Machine-learning estimates for materials that may not exist.

ML-DFT (r2SCAN) run on Ti5MoIr2 in P-4m2 finished: r.m.s. Fermi speed = 2.9 ×10⁵ m/s
ML-r2SCAN shifted to the HSE06 gap run on RbCOF3 in P21/c finished: Abbe number = 108